Surrogate-model predictions

According to estimated r2SCAN+rVV10, P6/mmm TaB2(10-11) on Pm-3m YPt3(100) has a work of separation per unit area of 3.8 J/m^2.